Estimates, from a fitted model

# ML-estimated formation enthalpy [eV/atom]; ML-estimated Debye temperature θ_D [kelvin]; ML-estimated Young's modulus [GPa]; ML-estimated highest phonon frequency [wavenumbers]; ML-estimated bulk modulus [GPa]
CuF | -1.20, 230, 37, 282, 62
Nb0.68Mo0.32 | -0.09, 330, 160, 261, 204
STi6 | -0.47, 380, 150, 424, 122
O7P2Tl4 | -1.83, 180, 29, 998, 25.0
Pb(OH)N·4H2O | -0.87, 270, 28, 3366, 24.2
EuFe2O4 | -2.27, 410, 130, 682, 129
Nb2S3 | -1.26, 360, 150, 431, 108
ErCoSe3 | -1.18, 240, 90, 240, 68
Mn3S4 | -0.85, 320, 68, 353, 54
K3FeF6 | -2.91, 330, 43, 518, 38.4
Al2FeSi | -0.32, 570, 200, 452, 134
GeLiO4Tm | -2.85, 450, 140, 826, 116
B3Hf2 | -1.02, 610, 480, 771, 236
CuW2 [Fm-3m] | 0.14, 360, 300, 258, 257
FO4ScSrTi | -3.63, 490, 150, 831, 111
O7SeTe2 [#31] | -0.99, 250, 51, 908, 37.7
AuI2 | -0.05, 110, 21, 176, 16.7
Cd2Ti [#194] | -0.10, 250, 100, 221, 83
SeGe3 | -0.14, 230, 54, 277, 37.5
Ag12As4S13 | -0.16, 140, 20, 366, 28.6
Ca4H14Mn3 | -0.48, 530, 100, 1690, 54
Ge1.01S0.5Se0.5 | -0.33, 240, 50, 295, 38.9
CuK2O2 | -1.29, 300, 51, 609, 43.9
Ce0.7H0.92I2La0.3 | -1.51, 160, 37, 697, 26.0
Sr6PdO8 | -2.64, 410, 150, 509, 106
K2NaNbSe4 | -1.20, 160, 19, 322, 17.1
CsN2O6Rb [#12] | -1.04, 190, 18, 1427, 17.0
N2Ni3 | 0.03, 460, 210, 627, 202
Mn3P2 | -0.56, 430, 170, 418, 105
Hf2Ir | -0.78, 190, 120, 183, 153
Cu17P4 | -0.08, 290, 120, 350, 120
Bi2OSe2 | -0.65, 180, 66, 386, 62